# Neural-network predictions for known or invented materials

[ML-r2SCAN] Ni₂Cu₂Zn₃Ge (R3̄c, rhombohedral) (remark: without LO-TO splitting): highest-frequency Γ mode without LO–TO splitting = 263 cm^-1